Within ML-r2SCAN+rVV10 with HSE06 band edges, a VN(100)/TiO₂(101) (I4₁/amd) Schottky contact (remark: this method failed a lab check) is found to have a barrier height ΦBn of 0.09 eV.
Sr2GdTaO6 in P21/c (at 300 K) was studied in ML-r²SCAN, where its lattice thermal conductivity κ_pure of isotopically pure material equals 2.73 W/(m·K).
An I interstitial in SnTeS in P2₁/c was studied in an ML model of the study of a defect (r2SCAN+rVV10, against HSE06's band edges) (remark: further charges may be stable), where its E_form (mid-gap Fermi level, growth conditions favoring the defect) equals 1.57 eV.
Within ML-r²SCAN, BaLaCuS₃ in Cmcm is found to have an electronic dielectric constant of 5.88.